Surrogate-model predictions

- HfO2 in Pca21, Mg(Hf)-Co(i) complex: ML-predicted HSE06 pair binding energy for (Mg(Hf)-Co(i))^{0} formed from Mg(Hf)^{2-} + Co(i)^{2+} (energy cost of separating the pair) 1.55 eV
- m-ZrO2, Si(O)-H(i) complex: ML-predicted HSE06 pair binding energy for (Si(O)-H(i))^{-} formed from Si(O)^{2-} + H(i)^{+} (energy cost of separating the pair) 1.5 eV
- diamond cubic Si in Fd-3m, interstitial H next to interstitial Mn: estimated HSE06 pair binding energy for neutral defects (energy cost of separating the pair) 2.22 eV
- bixbyite In2O3 in Ia-3, Ba(In)-H(i) complex: ML-predicted HSE06 pair binding energy for neutral defects (energy cost of separating the pair) 2.59 eV
- h-BN in P63/mmc, Ni on B's site next to Sn on B's site: ML-HSE06 pair binding energy for (Ni(B)-Sn(B))^{0} formed from Ni(B)^{-} + Sn(B)^{+} (energy cost of separating the pair) 1.33 eV
- GaN, Ca(Ga)-Ti(Ga) complex: estimated HSE06 pair binding energy for EF at the CBM (energy cost of separating the pair) 0.39 eV
- theta-Al2O3, Li(Al)-Cl(i) complex: surrogate HSE06 pair binding energy for (Li(Al)-Cl(i))^{2+} formed from Li(Al)^{+} + Cl(i)^{+} (energy cost of separating the pair) 1.77 eV
- 3C-SiC in F-43m, S(C)-Ni(i) complex: surrogate HSE06 pair binding energy for EF at midgap (energy cost of separating the pair) -0.03 eV